ML-r2SCAN+rVV10 gives Sc$_{6}$SbCu$_{2}$S$_{3}$ (space group C2/m) an unscreened Drude ħω_p of 2.47 eV.